Output of a DFT surrogate for known or invented materials (not first-principles results).

Crystal & Space group & Method & Cohesive energy with SOC [eV/atom] \\
\hline
Ca2Pt4Co3Sn & P-4m2 & ML-r²SCAN & 4.65 \\
ZrTi12Sn3 & P-3m1 & ML-r²SCAN & 4.63 \\
Mg4Au5Al & P4/mmm & ML-r²SCAN & 3.38 \\
Ba2CaAu2 & P4/mbm & ML-r²SCAN & 3.31 \\
Sm4Zn5Sb6Te8Se12 & P2_1 & ML-r²SCAN+rVV10 & 3.48 \\
LaAuZnAl2 & P4/nmm & ML-r²SCAN & 3.90 \\
NiPt9Zn2 & P4/mmm & ML-r²SCAN & 4.74 \\
Ca2La2Pt3 & R-3m & ML-r²SCAN & 4.90 \\
AgLiGa2Te2Se2 & C2 & ML-r²SCAN+rVV10 & 3.17 \\
Hf2La4Br & C2/m & ML-r²SCAN & 4.50 \\
Y2Au3Zn6 & P-62m & ML-r²SCAN & 2.99 \\
BaAcTlS4 & P2_1/m & ML-r²SCAN+rVV10 & 4.59 \\
NaN2Po & P-1 & ML-r²SCAN+rVV10 & 3.31 \\
CaTa2Au2 & I4/mmm & ML-r²SCAN & 5.14 \\
Cs2La2MnSnSe6S & C2 & ML-r²SCAN+rVV10 & 4.25 \\
Sc6Te2Se & P-3m1 & ML-r²SCAN+rVV10 & 4.57 \\